BaZr(GaO3)2 (space group R-3c, no. 167) by ML-DFT (r2SCAN) -> highest polar LO phonon frequency 756 1/cm
LiMgNiMoO4 (space group I-4m2) by ML-r2SCAN+U -> in-plane (ab) electron effective mass 1.52 m_e
SiSeO4 (space group Cmcm) by ML-hybrid DFT (HSE06) -> predicted direct band gap with SOC 5.51 eV
Cs5Eu4Si4O16F (space group I-4, no. 82) by ML-DFT (r2SCAN) -> effective mass of holes in the c direction 12.4 m_e
MgBi3Sb11Te19 (space group P21, no. 4) by ML-hybrid DFT (HSE06) -> predicted direct band gap with SOC 0.47 eV
Ca2AgAu6Sn (space group C2/m, no. 12) by ML-DFT (r2SCAN) -> intensity reflection coefficient at 650 nm 70.9 %
TbCo3B2 (space group P6/mmm, no. 191) by ML-DFT (r2SCAN) -> σ_abs/V for a small spherical nanoparticle in water at λ = 400–700 nm 15.8 μm²/μm³
ZnHfSb2 (space group I-42d, no. 122), at 300 K by ML-r2SCAN+rVV10 -> wavenumber below which vibrational modes carry 50% of the heat current 29.5 1/cm